GaGe₄As [P3m1], Cr atom occupying a Ga lattice site by ML-HSE06 (remark: further charges may be stable) -> (0/−) CTL above the VBM 0.32 eV
Sr₃Al₂InBiAs₂O₁₈ [P3̄], temp. 300 K by ML-r2SCAN -> phonon thermal conductivity of the isotopically pure crystal 4.1 W m-1 K-1
amorphous Si₁₄Se₈₆ by an ML model of a learned potential -> specific mass 3.67 g/cm3
MnNi₂Rh [P4/mmm], (001) face by ML-r2SCAN -> work function 4.46 eV
NdSb(100) covered by Mo(110) by ML-r²SCAN+rVV10 (remark: this method failed a lab check) -> work of separation W_sep 2.48 J/m^2
Cu₃NbO₄ [P3m1] by ML-r²SCAN+rVV10 -> shear modulus 21.0 GPa
BaMg₂F₆ [P3̄1m], (0001) face, from the bulk band edges by ML-HSE06 -> ionization potential (IP) 7.87 eV
Sr2Ga3Si3Rh4 [Pm] by ML-r2SCAN -> plasma energy 3.61 eV
ε-GaSe(0001) covered by Ni₃C(112̄3) by ML-r²SCAN+rVV10 (remark: this method failed a lab check) -> work of separation W_sep 0.93 J/m^2
TmZrSbO₆ [C222], (101) face, from the bulk band edges by ML-HSE06 (remark: 4f levels left out) -> ionization potential (IP) 8.10 eV
SrSiN₂ [P2₁/c], Al atom occupying a Si lattice site by ML-HSE06 (remark: further charges may be stable) -> (0/−) CTL above the VBM 0.40 eV
LuHfSbO6 [P312] by ML-r2SCAN -> isotopically pure average lattice thermal conductivity at 300 K (r2SCAN, BTE) 10.4 W m-1 K-1
B₅H₁₁ [P2₁/c] by ML-r²SCAN+rVV10 -> estimated energy gap 5.96 eV
Li₁₈Tl₃Hg₂Se₄ [P6₃/mmc] by ML-r2SCAN -> intrinsic resistivity at 300 K 43.7 μΩ·cm
amorphous 53BaO-47HfO₂ (mol%) by ML-r²SCAN+rVV10 (remark: a learned potential made the glass) -> tensile modulus 62 GPa
AgNbO₃ [P4/mbm], (201) face, from the bulk band edges by ML-r2SCAN -> ionization potential (IP) 6.24 eV
amorphous Sb57Mg43 oxynitride with 12% N by ML-HSE06 (remark: a learned potential made the glass) -> estimated electronic band gap taking tail states into account 3.26 eV
InSe(0001) [P6₃/mmc] covered by ScNi₂(100) by ML-r²SCAN+rVV10 with HSE06 band edges (remark: this method failed a lab check) -> Φ_Bn 0.62 eV
Sr3Ca2Ge5N10 [R-3m], N vacancy by ML-HSE06 (remark: further charges may be stable) -> (+/0) CTL above the VBM 2.38 eV
ZrCo₂B₂ [I4/mmm], (001) face by ML-r2SCAN -> work function 2.91 eV
ordered Rb₁.₅K₀.₅BaCu [P3], (101̄0) face by ML-r2SCAN -> E_surf 0.16 J/m^2
BeIn₇Ag₇Au₂O₁₈ [C2] by ML-HSE06 -> estimated energy gap 1.73 eV
Hf7ZrO16 [P-1], Nb on Zr's site, in the growth that favours it most by ML-r²SCAN with HSE06 band edges (remark: further charges may be stable) -> formation energy for E_F in the middle of the band gap 0.03 eV
Ge2Bi2Se5 [P-3m1] by ML-evGW0 -> estimated energy gap 0.72 eV
Y₂ZnSe₄ [Cmcm] by ML-r2SCAN -> isotopically pure average lattice thermal conductivity at 300 K (r2SCAN, BTE) 2.87 W m-1 K-1
BiAlO₃ [Imma] by ML-r2SCAN (remark: without LO-TO splitting) -> top zone-centre optical mode 707 cm^-1
Li₂AsMnO₄ [C2/c] by ML-r²SCAN+U -> shear modulus 59 GPa
glassy Ca0.55Si0.45O1.34N0.07 by ML-r²SCAN with HSE06's shift (remark: a learned potential made the glass; this method failed a lab check) -> estimated optical band gap E_g from the Tauc plot 5.70 eV
Ba2Ca7 [Immm] by ML-r2SCAN -> plasma energy 1.82 eV
Ra₃Fe₂O₅ [Cmmm] by ML-r²SCAN+U -> electron effective mass 0.56 m_0
AlAs(110) covered by V₂H by ML-r²SCAN with HSE06 band edges (remark: this method failed a lab check) -> Φ_Bn 0.67 eV
YNi₄Si [Cmmm], (010) face by ML-RPBE -> OH adsorption energy (RPBE) -1.61 eV